Machine-learning estimates for real and hypothetical materials (not calculations):

Formula	Symmetry	Case	Functional	Remark	Result
TmCrO4Cl	C2/m	interstitial Cr, in the growth that favours it most	ML-r2SCAN with HSE06 band edges	further charges may be stable	formation energy with Fermi level in mid gap 1.41 eV
amorphous Sb70As8Te14S8	-	-	ML-r2SCAN+rVV10	a learned potential made the glass	density 5.86 g/cm³
PtSi deposited on BAs (001)	-	-	ML-r2SCAN with HSE06 band edges	this method failed a lab check	electron barrier 1.41 eV
intermetallic Ta2CoRu3	R-3m	-	ML-r2SCAN	-	plasma frequency 3.16 eV
rubidium yttrium sulfide RbYS2	Cmmm	temp. 300 K	ML-r2SCAN	-	isotopically pure lattice thermal conductivity 4.0 W/(m K)
Au(111) on Al-ended Ti2AlN(0001) (211 MAX structure)	-	-	ML-r2SCAN+rVV10	this method failed a lab check	work of separation 3.09 J/m²
fcc Cu (110) covered by orthorhombic AuSn4 (110), coincidence cell 2	-	-	ML-r2SCAN+rVV10	this method failed a lab check	work of separation 2.21 J/m²
amorphous Ge-As-Te-O (26 at.% As, 23 at.% Te and 8 at.% O, balance Ge)	-	-	ML-r2SCAN+rVV10	a learned potential made the glass	formation energy -0.01 eV/atom